* amorphous Ge42Si29Te29: ML-r2SCAN+rVV10 (remark: a learned potential made the glass) energy of formation from the elements 0.13 eV atom⁻¹
* solid solution of thallium in nickel at a temperature of 400 K: ML-r2SCAN free energy of solute segregation to grain boundaries -0.99 eV
* ordered Cs$_{0.5}$Na$_{2.5}$As [Immm]: ML-r2SCAN optical permittivity ε$_{opt}$ 6.81
* Mg$_2$HgTe$_3$ [Cc]: ML-r2SCAN, quasi-harmonic to first order r²SCAN orientation-averaged coefficient of linear thermal expansion at room temperature 5.6 10⁻⁶/K
* RhIrSn4 [P4/mmm], (001) surface: ML-r2SCAN work function 4.38 eV
* La$_2$AgCuSe$_5$ [Cmcm]: ML-r2SCAN ΔH$_f$ -1.32 eV atom⁻¹
* CsCe2Nd6DySe13 [P3m1]: ML-r2SCAN+rVV10 shear modulus 17.4 GPa
* single-layer ZrSe$_2$ in contact with Fe(110): ML-r2SCAN+rVV10 unrelaxed separation energy per unit area 1.62 J/m²